Estimated by a model fitted to DFT

Formula	Symmetry	System	Functional	Remark	(0/+1) charge transition level above the VBM [eV]
wurtzite AlN	P63mc	Lu on Al's site next to Y on Al's site	ML-predicted HSE06 hybrid DFT	shallow levels aren't counted	0.21